Estimates, from a fitted model

For each compound: ML-estimated band-gap energy [eV]; ML-estimated zero-frequency dielectric constant; ML-estimated Debye temperature [K]; ML-estimated volume modulus [gigapascals]
CuCl₀.₄Br₀.₆: 2.94 7.3 160 38
NbCl3 (space group Fd-3m): 1.20 6.4 220 25
Ba₃Sn₀.₉₆Sb₂Se₈O₀.₀₄: 0.99 35 180 35
Dy₂Sr₃P₄Se₁₆ (space group #60): 2.09 12 200 33
CoCsGe₃N₃: 1.56 13 330 77
Cu₀.₉Cd₀.₁InSe₂: 1.10 12 220 55
AgSbP₂S₆: 1.99 19 220 26
CoSb₂S₄: 1.13 31 220 32
CsSr2Ag3S5: 1.85 13 220 42
KAg2PSe4: 2.15 10 170 34
Cs₂Zn₀.₅Hg₀.₅Sn₃Se₈: 1.97 10 150 18
Mn₀.₉₇In₂Cu₀.₀₃PbS₅: 1.43 29 220 48
CuAlLa₃Se₇: 2.05 15 240 56
Zn₀.₇S₀.₅Al₀.₃P₀.₅: 2.65 9 380 76
K₂ZnZr₂Te₅.₇O₀.₃: 0.89 18 160 23
CsSn₀.₉₇Ge₀.₀₃Br₃ (space group #221): 1.86 31 140 19
Ag2ZrF2(SO3)2: 3.53 13 250 37
Cs₀.₂₂K₀.₇₈AsSe₂: 1.82 12 150 15
Ag3AlAs2: 0.46 21 200 77
V₃As₂S₀.₉O₈.₁: 1.05 10 360 40
Na₂BaH₄: 4.07 10 340 23
Te₀.₉₅Se₀.₀₅I: 1.12 19 120 15
Gd₂SrSe₄ (space group #220): 2.21 17 220 60
Cd₀.₉₄Cu₀.₀₆S (space group #186): 2.28 10 220 59